# Values estimated by a neural network for known or invented materials (not calculations)

- Pt$_3$Mg$_2$ (space group R$\bar{3}$), (01$\bar{1}$8) surface: ML-GGA-PBEsol specific surface energy 1.53 J/m^2
- NiSn$_3$ (space group Cmcm), (112) surface: ML-r²SCAN specific surface energy 0.61 J/m^2